Estimates, from a fitted model

For each compound: ML-estimated band gap [eV]; ML-estimated room-temperature thermal conductivity [W m⁻¹ K⁻¹]; ML-estimated melting point [kelvins]; ML-estimated linear thermal expansion coefficient [10⁻⁶ K⁻¹]
V2Sb2O11Se 2.49 2.94 1234 11.2
K2Ti3Nd1.5Y0.5O10 3.38 1.73 1811 11.4
YbNbS4 1.89 1.89 1598 10.5
VIrGe 0.85 12.9 1801 7.5
monoclinic Gd2FeSO6 (P2_1/c, #14) 2.53 2.17 1478 9.9
Ba1.6Sr0.4Ca2B4O10 5.82 1.95 1567 11.4
EuErTlS3 1.83 1.12 1578 12.6
Li2BaSiSe4 3.21 1.44 1306 17.1
Li8Sn2IrSO12 2.87 1.87 1270 18.9
Ir0.96Pt0.04P2 0.96 28.4 1922 5.6
C2/m KCu3O2 2.00 1.50 1012 26.4
Ba2ScSbS6 1.79 0.85 1407 14.0
K2Rb4CdIr3S10 1.68 1.15 1116 23.9
Ni0.96Co0.04WO4 2.88 4.36 1736 8.7
orthorhombic MnO1.5S0.5 (Pnma, #62) 3.84 2.61 1390 11.4
FSSr 2.77 2.06 1331 18.3
Rb0.8K0.2TaSe2O7 4.43 1.47 1144 19.3
Cs2Ta0.4Nb3.6O11 3.51 1.28 1635 8.2
BeGeP2 1.83 56 1633 5.1
YbZn3As3 0.71 2.36 1362 12.7
GaBiWS6 1.57 1.28 1056 12.4
CaNiS0.2Se0.8O 1.16 2.62 1592 13.5
SmCuPSe4 1.79 1.25 1166 12.7
BaPdHF 1.96 5.1 1132 19.2